Estimated by a model fitted to DFT

PdCoO2(01-12)/CsGeI3(11-20) was studied in ML-predicted r²SCAN+rVV10 (remark: this method failed a lab check: work of separation), where its work of separation equals 0.5 J/m².

Within ML-predicted r²SCAN+rVV10, AlB2(10-11)/WB2(0001) is found to have a work of separation of 5.3 J/m².

Within ML-predicted r²SCAN+rVV10, Zr5Te6(10-10)/LaOS(110) (remark: this method failed a lab check: work of separation) is found to have a work of separation of 1.1 J/m².

cubic GeTe(100)/ZnCr2O4(100) was studied in ML-predicted r²SCAN+rVV10, where its work of separation equals 1.2 J/m².

Sr(001) on top of fluorite-type NiSi2(110) was studied in ML-predicted r²SCAN+rVV10 (remark: this method has passed no lab check, and failed one on pairs that react), where its work of separation equals 1.9 J/m².

Na(110) on top of B-type pentoxide-type Ta2O5(111) was studied in ML-predicted r²SCAN+rVV10 (remark: this method failed a lab check: a work of adhesion's change between two substrates), where its work of separation equals 1 J/m².

Within ML-predicted r²SCAN+rVV10, YGe3(001)/Cd(0001) is found to have a work of separation of 1.2 J/m².

Fm-3m Th(110) on R-3m Pt2Te3(0001) was studied in ML-predicted r²SCAN+rVV10, where its work of separation equals 1.8 J/m².

Within ML-predicted r²SCAN+rVV10, tetragonal BaTiO3(110)/Ba3V2O8(01-12) is found to have a work of separation of 1.2 J/m².

TaC(100)/Ti3B4(001) was studied in ML-predicted r²SCAN+rVV10, where its work of separation equals 4.9 J/m².

ZrB2(0001)/TbZn(111) was studied in ML-predicted r²SCAN+rVV10, where its work of separation equals 3.7 J/m².

CoAl(110) on top of HfO2(−111) (baddeleyite type) was studied in ML-predicted r²SCAN+rVV10 (remark: this method failed a lab check: a work of adhesion's change between two substrates), where its work of separation equals 1.3 J/m².

Within ML-predicted r²SCAN+rVV10, TiN(001) on top of fluorite-type BaF2(111) (remark: this method failed a lab check: a work of adhesion's change between two substrates) is found to have a work of separation of 0.6 J/m².

Within ML-predicted r²SCAN+rVV10, W(110) on top of MnP-type NiGe(111) (remark: this method has passed no lab check, and failed one on pairs that react) is found to have a work of separation of 4.2 J/m².

Within ML-predicted r²SCAN+rVV10, Au(100)/LiCoO2(0001) (remark: this method failed a lab check: work of separation) is found to have a work of separation of 1 J/m².

Immm Nb3B4(001) on P4/mbm RbAlF4(100) was studied in ML-predicted r²SCAN+rVV10 (remark: this method failed a lab check: work of separation), where its work of separation equals 0.7 J/m².

Pt(001) on top of δ-MoN-type MoN(10−11) was studied in ML-predicted r²SCAN+rVV10 (remark: this method has passed no lab check, and failed one on pairs that react), where its work of separation equals 3.7 J/m².

AuSn4(001)/InP(110) was studied in ML-predicted r²SCAN+rVV10 (remark: this method failed a lab check: work of separation), where its work of separation equals 0.9 J/m².

K2PtCl4(001)/BeS(110) was studied in ML-predicted r²SCAN+rVV10, where its work of separation equals 0.2 J/m².

Within ML-predicted r²SCAN+rVV10, MgB2(10-11)/δ-NbN(100) is found to have a work of separation of 2 J/m².

Within ML-predicted r²SCAN+rVV10, Ti(10-10)/AlF3(10-14) (remark: this method failed a lab check: work of separation) is found to have a work of separation of 1.6 J/m².

CuAu3(100)/CrB4(101) was studied in ML-predicted r²SCAN+rVV10, where its work of separation equals 3.1 J/m².

YIr2(111)/tetragonal GeO2(101) was studied in ML-predicted r²SCAN+rVV10 (remark: this method failed a lab check: work of separation), where its work of separation equals 3 J/m².

Within ML-predicted r²SCAN+rVV10, ScAl3N4(010) [wurtzite (11-20)]/SrCu2O2(100) is found to have a work of separation of 2.2 J/m².

Within ML-predicted r²SCAN+rVV10, TiW(111) [bcc (111)]/ZrTe5(010) is found to have a work of separation of 2.4 J/m².

Within ML-predicted r²SCAN+rVV10, Cmcm TiSi2(010) on Fd-3m ZnAl2S4(100) (remark: this method failed a lab check: work of separation) is found to have a work of separation of 1.4 J/m².

Ta(110)/BaBr2(001) was studied in ML-predicted r²SCAN+rVV10 (remark: this method failed a lab check: work of separation), where its work of separation equals 0.7 J/m².

Sr(001) on top of MnP-type PdSi(011) was studied in ML-predicted r²SCAN+rVV10 (remark: this method has passed no lab check, and failed one on pairs that react), where its work of separation equals 2.1 J/m².

Pm-3m PdCu3(100) on Fm-3m CaSe(100) was studied in ML-predicted r²SCAN+rVV10 (remark: this method failed a lab check: work of separation), where its work of separation equals 1.2 J/m².

Within ML-predicted r²SCAN+rVV10, Pnma SrNbO3(010) on Fm-3m HfN(100) is found to have a work of separation of 1.9 J/m².

Within ML-predicted r²SCAN+rVV10, P6/mmm HfB2(0001) on R-3m CuAlO2(11-20) (remark: this method failed a lab check: work of separation) is found to have a work of separation of 2.4 J/m².

NaCl(100)/Li2S(110) was studied in ML-predicted r²SCAN+rVV10, where its work of separation equals 0.5 J/m².